Estimates for ideal, clean interfaces

cubic HoTl(100) grown on cubic Si(110) by ML-r2SCAN+rVV10 (remark: this method failed a lab check: work of separation) → work of separation 3.2 J/m2
fluorite-type PtIn<sub>2</sub>(111) grown on cubic MgPd(110) by ML-r2SCAN+rVV10 → work of separation 1.8 J/m2
tetragonal Nb<sub>5</sub>Si<sub>3</sub>(101) grown on MgCu2-type YPt<sub>2</sub>(110) by ML-r2SCAN+rVV10 → work of separation 3.6 J/m2
orthorhombic Y<sub>3</sub>TaO<sub>7</sub>(100) grown on cubic Sc<sub>4</sub>C<sub>3</sub>(110) by ML-r2SCAN+rVV10 → work of separation 2.8 J/m2
monoclinic Ni<sub>3</sub>Sn<sub>4</sub>(001) grown on kesterite-type Cu<sub>2</sub>ZnGeTe<sub>4</sub>(001) by ML-r2SCAN+rVV10 (remark: this method failed a lab check: work of separation) → work of separation 1.4 J/m2
CrSi2-type NbGe<sub>2</sub>(0001) grown on orthorhombic MoGe<sub>2</sub>(100) by ML-r2SCAN+rVV10 → work of separation 2.6 J/m2
trigonal Li<sub>2</sub>ZrF<sub>6</sub>(10-10) grown on cubic BP(110) by ML-r2SCAN+rVV10 → work of separation 0.3 J/m2
tetragonal Hf<sub>2</sub>Si(211) grown on tetragonal VNi<sub>3</sub>(112) by ML-r2SCAN+rVV10 → work of separation 4.5 J/m2
Pm-3m PrCd(111) on Fm-3m LaMg3(111) by ML-r2SCAN+rVV10 → work of separation 2.2 J/m2
cubic LaPb<sub>3</sub>(111) grown on orthorhombic Mo<sub>2</sub>C(101) by ML-r2SCAN+rVV10 → work of separation 2.6 J/m2
P63/mmc Zr(10-11) on Fm-3m ZrC(100) by ML-r2SCAN+rVV10 → work of separation 3.1 J/m2
tetragonal Nb<sub>5</sub>Si<sub>3</sub>(100) grown on hexagonal Re(10-11) by ML-r2SCAN+rVV10 → work of separation 5 J/m2
hexagonal WC(10-10) grown on orthorhombic SrCaSi(001) by ML-r2SCAN+rVV10 (remark: this method failed a lab check: work of separation) → work of separation 2.1 J/m2
CrB-type NiB(010) grown on orthorhombic Ba<sub>3</sub>P<sub>4</sub>(100) by ML-r2SCAN+rVV10 (remark: this method failed a lab check: work of separation) → work of separation 1.7 J/m2
TiO<sub>2</sub>(100) (P4<sub>2</sub>/mnm) grown on orthorhombic CaBr<sub>2</sub>(100) by ML-r2SCAN+rVV10 → work of separation 0.6 J/m2
ζ-Fe2N-type W<sub>2</sub>C(111) grown on cubic MgTe<sub>2</sub>(100) by ML-r2SCAN+rVV10 (remark: this method failed a lab check: work of separation) → work of separation 2.1 J/m2
Pm-3m NbIr3(111) on P63/mmc CuS(0001) by ML-r2SCAN+rVV10 → work of separation 2.5 J/m2
Pm-3m NdHg(110) on I-42m Cu2HgGeS4(110) by ML-r2SCAN+rVV10 (remark: this method failed a lab check: work of separation) → work of separation 2.3 J/m2
I4/mcm Mo5Si3(100) on I41/amd TbAsO4(110) by ML-r2SCAN+rVV10 (remark: this method failed a lab check: work of separation) → work of separation 1.4 J/m2
cubic NdB<sub>6</sub>(111) grown on tetragonal Nb<sub>5</sub>Ge<sub>3</sub>(101) by ML-r2SCAN+rVV10 → work of separation 2.8 J/m2
B2 NdCd(110) grown on cubic LaPd<sub>3</sub>(100) by ML-r2SCAN+rVV10 → work of separation 3.1 J/m2
Fe2P-type Pd<sub>2</sub>Si(11-21) grown on hexagonal Tc(0001) by ML-r2SCAN+rVV10 → work of separation 4.1 J/m2
Cmcm HfSi2(010) on Cmcm YGe(001) by ML-r2SCAN+rVV10 → work of separation 2.3 J/m2
trigonal TiSe<sub>2</sub>(0001) grown on hexagonal Tm(0001) by ML-r2SCAN+rVV10 → work of separation 3.1 J/m2
tetragonal Ti<sub>5</sub>Si<sub>4</sub>(100) grown on antifluorite Na<sub>2</sub>O(111) by ML-r2SCAN+rVV10 (remark: this method failed a lab check: work of separation) → work of separation 1.6 J/m2
trigonal Co<sub>2</sub>AlSi<sub>2</sub>(0001) grown on orthorhombic CdP<sub>2</sub>(010) by ML-r2SCAN+rVV10 (remark: this method failed a lab check: work of separation) → work of separation 0.8 J/m2
face-centered cubic Au(111) grown on cubic Laves phase MgCu<sub>2</sub>(100) by ML-r2SCAN+rVV10 → work of separation 2.8 J/m2
orthorhombic HfSi<sub>2</sub>(021) grown on fcc Cu(100) by ML-r2SCAN+rVV10 → work of separation 3.1 J/m2
orthorhombic CrB(111) grown on trigonal SiO<sub>2</sub>(01-11) by ML-r2SCAN+rVV10 (remark: this method failed a lab check: work of separation) → work of separation 1.5 J/m2
P63/mmc PtSb(10-11) on P63/mmc TiSe(10-10) by ML-r2SCAN+rVV10 → work of separation 1.4 J/m2
GaSe(0001) (P6<sub>3</sub>/mmc) grown on tetragonal ZnCN<sub>2</sub>(110) by ML-r2SCAN+rVV10 → work of separation 0.3 J/m2
tetragonal PdHg(111) grown on β-BaCu<sub>4</sub>S<sub>3</sub>(021) by ML-r2SCAN+rVV10 (remark: this method failed a lab check: work of separation) → work of separation 1.5 J/m2